ML estimates for materials that may not exist:

[ML-r2SCAN+rVV10] Cs3Rb2Al2Tl5Cl16 (space group Cc, no. 9): conduction-band effective mass = 1.62 m_e
[ML-r2SCAN+rVV10] NpP2O6F2 (space group P-3m1, no. 164): conduction-band effective mass = 8.1 m_e